Machine-learning estimates, not calculations

surrogate r²SCAN+rVV10 gives Fm-3m YSb(100) on P4/mbm Nb3Si2(100) a work of separation W_sep of 1.91 J m⁻².
surrogate r²SCAN+rVV10 predicts that Ti5Si3(0001) on a PbSe(111) substrate (remark: this method failed a lab check: work of separation) has a work of separation W_sep of 2.32 J m⁻².
surrogate r²SCAN+rVV10 predicts that Si(100) on a Bi2TeO6(010) substrate has a work of separation W_sep of 3.35 J m⁻².
surrogate r²SCAN+rVV10 gives Pnma TiSi(210) on I4/mmm Ca2ZnN2(001) (remark: this method failed a lab check: work of separation) a work of separation W_sep of 1.54 J m⁻².
surrogate r²SCAN+rVV10 predicts that Mo2B(001) on a Bi2SiO5(110) substrate (remark: this method failed a lab check: work of separation) has a work of separation W_sep of 2.31 J m⁻².
surrogate r²SCAN+rVV10 gives SrMg(100) on a Mo5Si3(101) substrate a work of separation W_sep of 2.39 J m⁻².
surrogate r²SCAN+rVV10 gives Mo2N(100) on a MgAl2C2(0001) substrate (remark: this method failed a lab check: work of separation) a work of separation W_sep of 2.41 J m⁻².
surrogate r²SCAN+rVV10 predicts that F-43m InAs(100) on I-42d CuPN2(101) has a work of separation W_sep of 1.77 J m⁻².
surrogate r²SCAN+rVV10 gives HgIn(01-12) on a TaON(100) substrate (remark: this method failed a lab check: work of separation) a work of separation W_sep of 0.82 J m⁻².
surrogate r²SCAN+rVV10 predicts that YPt2(110) on a Pd(110) substrate has a work of separation W_sep of 4.17 J m⁻².
surrogate r²SCAN+rVV10 predicts that PtSn2(110) on a Pm(0001) substrate has a work of separation W_sep of 2.59 J m⁻².
surrogate r²SCAN+rVV10 predicts that PdCu3(100) on a Ca4As2O(001) substrate (remark: this method failed a lab check: work of separation) has a work of separation W_sep of 1.58 J m⁻².
surrogate r²SCAN+rVV10 predicts that MoB2(10-11) on a TaB2(10-11) substrate has a work of separation W_sep of 4 J m⁻².
surrogate r²SCAN+rVV10 gives PtGe(101) on a BP(110) substrate (remark: this method failed a lab check: work of separation) a work of separation W_sep of 2.08 J m⁻².
surrogate r²SCAN+rVV10 predicts that δ-NbN(100) on a Mg3NF3(100) substrate (remark: this method failed a lab check: work of separation) has a work of separation W_sep of 0.82 J m⁻².
surrogate r²SCAN+rVV10 gives TiC(001) covered by Ce(001) (remark: this method has passed no lab check, and failed one on pairs that react) a work of separation W_sep of 2.36 J m⁻².
surrogate r²SCAN+rVV10 predicts that ZrB12(111) on a Ti3AlC2(0001) substrate has a work of separation W_sep of 8.11 J m⁻².
surrogate r²SCAN+rVV10 gives Ta2O5(100) covered by Sc(0001) (remark: this method failed a lab check: a work of adhesion's change between two substrates) a work of separation W_sep of 3.16 J m⁻².
surrogate r²SCAN+rVV10 gives Cr3C2(100) on a TaIr3(100) substrate a work of separation W_sep of 5.86 J m⁻².
surrogate r²SCAN+rVV10 predicts that Ti2GaN(10-10) on a Li(110) substrate has a work of separation W_sep of 1.41 J m⁻².
surrogate r²SCAN+rVV10 predicts that NaYS2(10-14) on a cubic C(100) substrate has a work of separation W_sep of 0.76 J m⁻².
surrogate r²SCAN+rVV10 gives Si(111) on a ZnGeAs2(110) substrate a work of separation W_sep of 1.79 J m⁻².
surrogate r²SCAN+rVV10 gives NbIr3(100) on a Bi2TeO6(010) substrate (remark: this method failed a lab check: work of separation) a work of separation W_sep of 3.17 J m⁻².
surrogate r²SCAN+rVV10 predicts that TaC(100) on a VP(10-10) substrate has a work of separation W_sep of 1.24 J m⁻².